Surrogate-model predictions

At the estimated r²SCAN+rVV10 level, tetragonal BaS3(100) grown on monoclinic As2Te3(100) shows a work of interfacial separation of 0.27 J/m². At the estimated r²SCAN+rVV10 level, AgMg(110) on LaGaO3(010) (orthorhombic perovskite structure) (remark: this method failed a lab check: a work of adhesion's change between two substrates) shows a work of separation (WoS) of 2.43 J/m². According to estimated r²SCAN+rVV10, cubic Ir(111) grown on tetragonal CuAu(001) has a work of interfacial separation of 4.21 J/m². According to estimated r²SCAN+rVV10, hexagonal Pt2Si3(0001) grown on benitoite-type BaTiSi3O9(0001) (remark: this method failed a lab check: work of separation) has a work of interfacial separation of 2.1 J/m².